ordered Si3.2Ge4.8Ni7 (space group Imma, orthorhombic)
functional: ML-r²SCAN
intensity reflection coefficient at 450 nm: 48.0 %

Mn1 Sc1 Sn2 (space group Pbam, orthorhombic)
functional: ML-r²SCAN
intensity reflection coefficient at 450 nm: 49.7 %

C2 Cu1 Ga1 Ge2 Pt4 Th2 (space group P-6m2, hexagonal)
functional: ML-r²SCAN
intensity reflection coefficient at 450 nm: 43.3 %

Cu10 In21 Pr4 (space group C2/m, monoclinic)
functional: ML-r²SCAN
intensity reflection coefficient at 450 nm: 66.8 %

Zr2ZnC (space group P63/mmc)
functional: ML-r²SCAN
intensity reflection coefficient at 450 nm: 38.8 %

Pd1 Sc1 Zn1 (space group P-3m1, trigonal)
functional: ML-r²SCAN
intensity reflection coefficient at 450 nm: 40.7 %

Ti2Nb3C (space group P-1)
functional: ML-r²SCAN
intensity reflection coefficient at 450 nm: 52.1 %

Ir4 Mg1 Sb3 Zr2 (space group P-4m2, tetragonal)
functional: ML-r²SCAN
intensity reflection coefficient at 450 nm: 47.0 %

Al4 In3 Ru1 (space group Pmma, orthorhombic)
functional: ML-r²SCAN
intensity reflection coefficient at 450 nm: 66.3 %

Ca1 Co3 Ge2 (space group P6/mmm, hexagonal)
functional: ML-r²SCAN
intensity reflection coefficient at 450 nm: 43.6 %

Ge1 Y8 (space group I4/mmm, tetragonal)
functional: ML-r²SCAN
intensity reflection coefficient at 450 nm: 48.0 %

Bi1 P1 Ti2 (space group P63/mmc, hexagonal)
functional: ML-r²SCAN
intensity reflection coefficient at 450 nm: 49.0 %

Cd2 Eu1 Sb2 (space group P-3m1, trigonal)
functional: ML-r2SCAN+rVV10
intensity reflection coefficient at 450 nm: 49.1 %

Ag1 In2 Ni9 (space group P4/mmm, tetragonal)
functional: ML-r²SCAN
intensity reflection coefficient at 450 nm: 55.3 %

Ga19 Hf3 In2 Ir6 Pd1 Sc6 (space group R3m, rhombohedral)
functional: ML-r²SCAN
intensity reflection coefficient at 450 nm: 49.6 %

Y2AuGa5 (space group Cmcm)
functional: ML-r²SCAN
intensity reflection coefficient at 450 nm: 57.8 %

C1 Hf1 Mn1 Sn1 (space group P-3m1, trigonal)
functional: ML-r²SCAN
intensity reflection coefficient at 450 nm: 48.0 %

Ge1 Ru16 Ti2 (space group R3m, rhombohedral)
functional: ML-r²SCAN
intensity reflection coefficient at 450 nm: 68.1 %

Rh2 Si1 Zr2 (space group P4/mbm, tetragonal)
functional: ML-r²SCAN
intensity reflection coefficient at 450 nm: 52.3 %

Ga6Te5Rh9S10 (space group I213)
functional: ML-r²SCAN
intensity reflection coefficient at 450 nm: 42.9 %

Co1 Nb1 Ti1 (space group Cmcm, orthorhombic)
functional: ML-r²SCAN
intensity reflection coefficient at 450 nm: 56.2 %

Fe2 Ir1 Pt1 Rh1 (space group I-4m2, tetragonal)
functional: ML-r²SCAN
intensity reflection coefficient at 450 nm: 67.3 %

Pt1 Rh1 Sn1 Zn1 (space group F-43m, cubic)
functional: ML-r²SCAN
intensity reflection coefficient at 450 nm: 39.4 %

In1 Mn1 (space group P63/mmc, hexagonal)
functional: ML-r²SCAN
intensity reflection coefficient at 450 nm: 53.8 %